Estimates, from a fitted model

# ML-estimated band gap E_g [electronvolts]; ML-estimated atomic volume [Å^3]; ML-estimated energy of formation [eV/atom]
CuGa0.24Cr0.76O2 is 3.0, 10.9, -1.70
In3SiAg3Se8 is 1.6, 26, -0.49
LaInTe3 (No. 62) is 0.64, 33, -1.11
Bi2Mg3O6 is 3.2, 13.3, -2.17
Mn3Fe2O8 is 1.4, 10.6, -1.88
GdScSe3 is 1.2, 24, -2.00
Nb2GeSe6 is 0.71, 23, -0.75
O13Pd6Pr3Rb3Sr is 1.3, 15.1, -1.91